# Surrogate-model predictions for known or invented materials (not simulated directly)

ML-HSE06 predicts that the point defect Ni_i in nickel gallate [Fd-3m, no. 227] (remark: further charges may be stable) has a transition level above valence band (+1/0) of 3.5 eV. ML-r2SCAN with HSE06 band edges gives the point defect Tb_Cd in cadmium cyanamide [R-3m, no. 166] (remark: further charges may be stable; 4f levels left out) a transition level above valence band (+1/0) of 3.0 eV. ML-DD-RSH-CAM predicts that the point defect Zr_S in ThZr3S8 [P-3m1, no. 164] (remark: further charges may be stable) has a transition level above valence band (+1/0) of 2.1 eV. ML-r2SCAN with HSE06 band edges gives the point defect V_Ti in BaTi4Se9 [Pmmn, no. 59] (remark: further charges may be stable) a transition level above valence band (+1/0) of 0.2 eV. ML-r2SCAN with HSE06 band edges predicts that the point defect V_O in pentalithium aluminate [Pbca, no. 61] (remark: further charges may be stable) has a transition level above valence band (+1/0) of 3.6 eV. ML-HSE06 predicts that the point defect Ti_i in Lu2TiO5 [Pnma, no. 62] (remark: further charges may be stable) has a transition level above valence band (+1/0) of 4.6 eV. ML-HSE06 gives the point defect Te_Sr in SrMg3Te2Se2 [P2/m, no. 10] (remark: further charges may be stable) a transition level above valence band (+1/0) of 0.5 eV. ML-r2SCAN+rVV10 with HSE06 band edges gives the point defect La_Cu in copper metaborate [C2/m, no. 12] (remark: further charges may be stable) a transition level above valence band (+1/0) of 2.7 eV. ML-HSE06 gives the point defect Ca_i in Ca2PO3N [Pmma, no. 51] (remark: further charges may be stable) a transition level above valence band (+1/0) of 4.5 eV. ML-DD-RSH-CAM predicts that the point defect N_O in thallium formate [Pnna, no. 52] (remark: further charges may be stable) has a transition level above valence band (+1/0) of 1.8 eV. ML-HSE06 gives In on Fr's site in FrInO2 [R-3m] (remark: further charges may be stable) a transition level above valence band (+1/0) of 2.0 eV. ML-HSE06 gives the point defect Pr_Ca in calcium titanium silicate [C2/c, no. 15] (remark: further charges may be stable; 4f levels left out) a transition level above valence band (+1/0) of 4.1 eV.